crystal & space group & case & functional & remark & result \\
\hline
Hf3Ni8Ga & R3m & - & ML-DFT (r2SCAN) & - & shear modulus 79 GPa \\
VSi2O6 & Pbca & - & ML-r2SCAN+U & - & mean electron effective mass 15.0 m_e \\
GaSc2N3 & P-3m1 & interstitial Ga & ML-r2SCAN with HSE06 band edges & further charges may be stable & transition level above valence band (+1/0) 2.05 eV \\
MgBe$_3$C$_2$ & P6$_3$mc & - & ML-r2SCAN+U & without LO-TO splitting & highest zone-center phonon frequency 921 cm-1 \\
non-crystalline (Ta$_2$O$_5$)$_{0.635}$(GeO$_2$)$_{0.261}$(Nb$_2$O$_5$)$_{0.104}$ & - & - & ML-r2SCAN with HSE06's shift & a learned potential made the glass; this method failed a lab check & predicted Tauc gap 4.57 eV \\
Zr$_2$VRh$_5$ & Pbam & - & ML-r2SCAN+rVV10 & - & formation energy -0.75 eV/atom \\
PbScON & Pca2$_1$ & (010) facet & ML-r2SCAN+rVV10 & - & ionization energy 4.63 eV \\
amorphous Si71Sc20Al6Ti3 oxide & - & - & ML-DFT (r2SCAN) & a learned potential made the glass & formation energy -3.07 eV/atom \\
RuCo in contact with amorphous ZrO$_2$ & - & - & ML-DFT (r2SCAN) & a learned potential made the glass & unrelaxed work of separation 2.12 J/m² \\
amorphous Mg40In30Zn17W13 oxide & - & - & ML-r2SCAN with HSE06's shift & a learned potential made the glass; this method failed a lab check & predicted Tauc gap 3.55 eV \\
Ag2CdSnS4 & Pmn21 & - & ML-r2SCAN and r2SCAN+rVV10 & - & static dielectric constant 9.4 \\
DyNiIn$_2$ & Cmcm & - & ML-DFT (r2SCAN) & - & phonon-limited resistivity at 300 K 24.2 μΩ cm \\